A fitted model's guesses for possibly hypothetical materials (not first-principles results).

crystal; symmetry; method; sunlight absorbed by an opaque piece [%]
NbNiTeSe; #53; ML-r²SCAN+rVV10; 57
Zr₅Au₃Te; #193; ML-r2SCAN meta-GGA; 44
Y₂Ni₁₀SbAs₃Pt₁₈; #160; ML-r2SCAN meta-GGA; 38
Cu₃LuTe₄; #215; ML-r2SCAN meta-GGA; 61
Ga2CuP; P21/m; ML-r2SCAN meta-GGA; 44
Mg₇Sc₃Ni₉Ag; #65; ML-r2SCAN meta-GGA; 36
BaLa₂YNi₂Rh₆; #191; ML-r2SCAN meta-GGA; 39
Ti5PtZn4; P4/mmm; ML-r2SCAN meta-GGA; 43
YRhGa₄Al; #123; ML-r2SCAN meta-GGA; 39
LaAsIrSi₂; #129; ML-r2SCAN meta-GGA; 48
Y₃P₂Se; #164; ML-r2SCAN meta-GGA; 59
BaLaZn₂P₂; #194; ML-r2SCAN meta-GGA; 61